Crystal & Symmetry & System & Functional & Remark & Result \\
\hline
Li2S5O16 & P4_2/nmc, no. 137 & - & ML-DFT-r2SCAN & - & average electron effective mass 0.8 m0 \\
CoSb/a-HfO2 stack, interfacial oxygen 2 nm⁻² & - & - & ML-DFT-r2SCAN & a learned potential made the glass; this method failed a lab check & gate electrode EWF 5.1 eV \\
TiSb2/AlN(10-10) interface & - & - & ML-r2SCAN with HSE06 band edges & this method failed a lab check & Schottky barrier Φn 2.2 eV \\
CoGaO3 & R3c & - & ML-DFT-r2SCAN & - & formation enthalpy -1.6 eV atom⁻¹ \\
CsNiI3 & P6_3/mmc, no. 194 & (10-10) surface plane, from the bulk band edges & ML-DFT-HSE06 & - & ionization potential 5.6 eV \\
Ti6O(10-10) (P-31c) on top of ScNbS4(010) (P2/c) & - & - & ML-r2SCAN+rVV10 with HSE06 band edges & this method failed a lab check & Schottky barrier Φn 0.1 eV \\
rutile RhO2 & - & (001) surface plane & ML-DFT-r2SCAN & - & surface energy per unit area 2.0 J/m2 \\
Ba4ZnZr5O15 & P4/mmm, no. 123 & - & ML-DFT-r2SCAN & - & shear modulus 100 GPa \\
Li2RhGe & F-43m, no. 216 & - & ML-DFT-r2SCAN & - & predicted bandgap energy 0.0 eV \\
Cd2FeRu(P2O7)2 & P-1, no. 2 & H_{i} & ML-DFT-HSE06 & further charges may be stable & E(0/−) - E_VBM 2.2 eV \\
Cu23BeSb8 & Fm-3m & - & ML-DFT-r2SCAN & - & predicted bandgap energy 0.0 eV \\
Cs2AcU3O12 & Fm-3m & - & ML-DFT-HSE06 & - & predicted bandgap energy 3.1 eV \\